{"compound": "BaZrO3/BaZr0.5Sn0.5O3 interface on BaHf0.5Sn0.5O3(001)", "method": "an ML model of a dielectric-dependent hybrid+SOC", "remark": "this method failed a lab check", "CBO (second layer relative to the first layer) [eV]": 1.18}